Predictions of a model fitted to DFT for possibly hypothetical materials (not calculations):

compound; space group; method; hole effective mass mh* [m0]
HoHSe; P-6m2; ML-DFT (r2SCAN); 0.27